Estimates only: a machine-learned model predicted what each named method would give, and no value below is a calculation or measurement. Some random noise has been added.

The surrogate HSE06 functional places the binding energy of the complex for neutral defects (isolated defects minus complex) for a Ca–O defect pair (Ca_In–O_i) in CuAu-I ordered In0.5Ga0.5As (an ordered alloy) at about 1.0 eV.
In the surrogate r2SCAN+rVV10 description of the interface between Cr(110) and LiTaO3(10-10) containing Zr at an areal density of 2.8 nm^-2 (remark: this method failed a lab check: a work of adhesion's change between two substrates), the work of separation (relaxed, with the impurity staying on whichever surface gives the lower energy) is 1.6 J/m2.
Turning to the complex formed when the Hf_i defect joins a dopant-vacancy complex of composition Sb2V in diamond cubic Si (Fd-3m) (remark: all defects neutral), the surrogate HSE06 stepwise interstitial binding energy amounts to 2.3 eV.
The surrogate HSE06 data give the E$_{bind}$ (energy cost of separating the pair) for neutral defects for the $\mathrm{Hf_{B}}$–$\mathrm{V_{B}}$ center in c-boron nitride as 5.7 eV.
Density functional theory with surrogate HSE06 puts the pair binding energy (> 0 is attractive) for neutral defects for Au on Ga's site next to H on P's site in zinc-blende GaP (F-43m) at 1.5 eV.
For the binding energy Eb for neutral defects (positive = bound) of a strontium atom occupying a silicon lattice site neighboring a strontium atom occupying a silicon lattice site in zinc-blende Si0.5Ge0.5 (F-43m, long-range-ordered alloy), surrogate HSE06 yields 1.06 eV.
The entry for the Sn (white tin)/Si(001) interface with the B_Si substitutional defect (remark: an idealized interface) records the surrogate r²SCAN interfacial segregation energy (energy at the preferred interface site, taking the semiconductor interior as zero) as about -0.47 eV.
For the interfacial work of separation (both surfaces relaxed, impurity retained by the one that binds it more strongly) for an overlayer of Pd(111) on Zr-terminated ZrB2(0001) with 11.5 atoms/nm² of Cl at the buried interface (remark: not checked against measurements), the surrogate r²SCAN value is 0.2 J/m2.
